Estimated by a model fitted to DFT

{"compound": "crystalline InGaZnO4, with Ga and Zn ordered in rows", "system": "Zr substituting for Zn immediately neighbouring the Zn-on-Ga substitution", "method": "surrogate HSE06", "binding energy (positive if they attract) (Fermi level at the valence band's top) [eV]": 0.14}
{"compound": "zinc-blende ZnS", "space_group": "F-43m", "system": "K on Zn's site next to a vacancy of Zn", "method": "estimated HSE06", "binding energy (positive if they attract) (K_Zn(+1) + v_Zn(0) → K_Zn–v_Zn(+1)) [eV]": 1.93}